LiYbSe<sub>2</sub> (R-3m, #166) was studied in ML-HSE06, where its estimated band-gap energy equals 1.5 eV. AgGa<sub>2</sub>SbN<sub>4</sub> (I-42m, #121) was studied in an ML model of an optimally tuned hybrid with spin-orbit coupling, where its estimated band-gap energy equals 1.2 eV.